Approximate values: calculated results with some random noise added.

The electron barrier obtained with approximate r2SCAN+rVV10 with HSE06 band edges for P-6m2 MoP(0001) on R-3m Sb2Te3(0001) (remark: this method failed a lab check: a barrier's change between two metals on one substrate) is about 0.10 eV.
The approximate r2SCAN+rVV10 with HSE06 band edges number for the conduction offset (film less substrate) of a RbBr(100) [Fm-3m]/InSe(0001) [P6₃/mmc] stack is about 3.7 eV.
For the segregation energy (from the interior of Ge) of tellurium replacing germanium or silicon at the interface between the Ge layer and the Si₀.₂₅Ge₀.₇₅(001) substrate (sheet concentration of 1.59×10¹⁴ atoms/cm²) (remark: the alloy is an ordered stand-in), approximate r²SCAN yields about -0.10 eV.
For a system consisting of a gallium–nitrogen defect pair (Ga(Zn)–N(O)) in monoclinic InGaZnO₄ (P2/m, no. 10, ordered mixed crystal), the approximate r²SCAN binding energy (positive if they attract) (Ga_Zn(+1) + N_O(0) → Ga_Zn–N_O(+1)) is about 0.15 eV.
The binding energy (positive if they attract) (between neutral defects) for a zinc–hydrogen defect pair (Zn(Ga)–Hᵢ) in zinc-blende GaAs, according to approximate HSE, is 2.41 eV.
We consider Al on La's site next to Zr on La's site in hexagonal La2O3 (P-3m1), for which the approximate PBE0 transition level above valence band (+1/-1) is about 4.94 eV.
Turning to a LaAlO₃(10-14) [R-3c]/AlP(110) [F-43m] stack, the approximate r2SCAN+rVV10 with HSE06 band edges valence offset (film less substrate) amounts to about -3.43 eV.
Evaluating the binding energy (positive if they attract) (Be_Al(0) + S_N(+1) → Be_Al–S_N(+1)) for Be on Al's site next to S on N's site in wurtzite AlN (P63mc) with approximate PBE0 gives 0.93 eV.
For substitutional Mn on the Al or Ga site at the AlAs/GaAs(001) heterointerface (sheet concentration of 1.56×10¹⁴ atoms/cm²), the segregation energy (from the interior of AlAs) at the approximate HSE level of theory is -0.1 eV.
In approximate r²SCAN, the vacancy formation energy associated with W migration by the vacancy mechanism in Mo (Im-3m, bcc, on Mo's site, paired with a vacancy of Mo) is about 3.1 eV.
For reference, the approximate HSE transition level above valence band (+4/+3) for a silicon–silicon defect pair (Si(Sc)–Si(Sc)) in cubic Sc₂O₃ (Ia-3, no. 206) (remark: the host may rearrange around Si_Sc–Si_Sc(+4)) is about 0.97 eV.
